Ba3 Cu2 Ga1 [No. 123] was studied in ML-r2SCAN, where its stiffness matrix element C66 equals 15.1 GPa.
Co4 Ga1 Sc5 [No. 123] was studied in ML-r2SCAN, where its imaginary part of the dielectric constant due to interband transitions at 1.5 eV equals 16.5.
Ag3 Fe12 Nb1 [No. 123] was studied in ML-r2SCAN, where its DOS(EF) equals 0.622 per eV per atom.
Within ML-HSE06, Co1 F6 Ga1 Rb1 [No. 12] is found to have a predicted minimum direct band gap of 4.93 eV.
C5 Cl2 N4 Sn2 [No. 19] was studied in ML-r²SCAN+rVV10, where its energy separation to the next conduction band equals 0.00 eV.
Within ML-r²SCAN+rVV10, Ba3 S10 Sr1 Te2 Zn2 [No. 36] is found to have an energy of cohesion of 4.03 eV/atom.
inverse Heusler Ti2VAl was studied in ML-r2SCAN, where its E(lowest non-FM order) − E(FM) equals 34 meV per magnetic atom.
InGaSb (In fraction 0.1875)/InGaAs (In fraction 0.875) grown on InP(001) was studied in ML-HSE06 + spin-orbit coupling, where its predicted band gap Eg of the first layer equals 0.458 eV.